Estimated by a model fitted to DFT

Formula; Method; Remark; Result
Pm-3m PdCu3(110) on Pnma SnSe(100); ML-r2SCAN+rVV10; this method failed a lab check: work of separation; ideal work of separation (W_sep) 1.61 J/m²
cubic Na(111) on cubic NaBr(100); ML-r2SCAN+rVV10; this method failed a lab check: work of separation; ideal work of separation (W_sep) 0.21 J/m²
orthorhombic Pt2Ge3(100) on rhombohedral PtCoO2(11-20); ML-r2SCAN+rVV10; -; ideal work of separation (W_sep) 2.58 J/m²
monoclinic TiO(001) on orthorhombic FeAl6(001); ML-r2SCAN+rVV10; -; ideal work of separation (W_sep) 2.14 J/m²
Ca(001)/CaF2(110); ML-r2SCAN+rVV10; this method failed a lab check: a work of adhesion's change between two substrates; separation work 0.6 J/m²
tetragonal Zr2Ni(110) on cubic TmMg(110); ML-r2SCAN+rVV10; -; ideal work of separation (W_sep) 2.79 J/m²
cubic LaRu2(111) on cubic Pb(111); ML-r2SCAN+rVV10; -; ideal work of separation (W_sep) 2.02 J/m²
Fm-3m TaN(100) on C2/m In2Ge2O7(111); ML-r2SCAN+rVV10; this method failed a lab check: work of separation; ideal work of separation (W_sep) 2.17 J/m²